crystal; theory; remark; n-type SBH [eV]
TaPd2 on top of InP(001); ML-r2SCAN with HSE06 band edges; this method failed a lab check; 0.39
SrGe on top of O-terminated diamond(001); ML-r2SCAN with HSE06 band edges; this method failed a lab check; 3.54
MoIr on top of CdSe(0001); ML-r2SCAN with HSE06 band edges; this method failed a lab check; -0.34
AuSn on InGaP2(110); ML-r2SCAN with HSE06 band edges; this method failed a lab check; 1.00